Approximate values from a learned model for materials that may not exist (not simulated directly).

Calculations on CuRu on amorphous HfO2 with ML-r²SCAN (remark: a learned potential made the glass) yield a rigid work of separation of 1.49 J/m².
With ML-r²SCAN, we obtain for an IrRu₃ electrode on a-HfO₂ (remark: a learned potential made the glass) a rigid work of separation of 2.04 J/m².
With ML-r²SCAN, we obtain for a crystalline NbAlN₂ electrode on a-HfO₂ (remark: a learned potential made the glass) a rigid work of separation of 2.95 J/m².
Calculations on a largely disordered TaZn electrode on a-Al₂O₃ with ML-r²SCAN (remark: a learned potential made the glass) yield a rigid work of separation of 2.65 J/m².
With ML-r²SCAN, we obtain for a crystalline Ru₃Ni electrode on a-HfO₂ (remark: a learned potential made the glass) a rigid work of separation of 1.54 J/m².
Calculations on a LaOs electrode on a-HfO₂, interfacial oxygen 2 nm⁻² with ML-r²SCAN (remark: a learned potential made the glass) yield a rigid work of separation of 3.00 J/m².
Calculations on Ni3Re on amorphous HfSiO4 with ML-r²SCAN (remark: a learned potential made the glass) yield a rigid work of separation of 1.01 J/m².
Calculations on a crystalline Mo₃Be electrode on a-HfO₂, interfacial oxygen 7 nm⁻² with ML-r²SCAN (remark: a learned potential made the glass) yield a rigid work of separation of 2.47 J/m².
With ML-r²SCAN, we obtain for a crystalline AuCa electrode on a-HfO₂ (remark: a learned potential made the glass) a rigid work of separation of 2.52 J/m².
Calculations on a crystalline Ta₃HfN₄ electrode on a-HfO₂, interfacial oxygen 4.5 nm⁻² with ML-r²SCAN (remark: a learned potential made the glass) yield a rigid work of separation of 4.91 J/m².
With ML-r²SCAN, we obtain for a crystalline MoAgN₂ electrode on a-Al₂O₃ (remark: a learned potential made the glass) a rigid work of separation of 1.25 J/m².
Calculations on a largely disordered CrHf electrode on a-ZrO₂ with ML-r²SCAN (remark: a learned potential made the glass) yield a rigid work of separation of 4.62 J/m².
With ML-r²SCAN, we obtain for Re3Mn on amorphous HfO2 (remark: a learned potential made the glass) a rigid work of separation of 2.85 J/m².
Calculations on crystalline NbZr on amorphous ZrO2 with ML-r²SCAN (remark: a learned potential made the glass) yield a rigid work of separation of 3.96 J/m².
With ML-r²SCAN, we obtain for crystalline Nb3MoC4 on amorphous Al2O3 with 2 O/nm² between them (remark: a learned potential made the glass) a rigid work of separation of 2.30 J/m².
With ML-r²SCAN, we obtain for a crystalline Ti₃YN₄ electrode on a-SiO₂ (remark: a learned potential made the glass) a rigid work of separation of 1.17 J/m².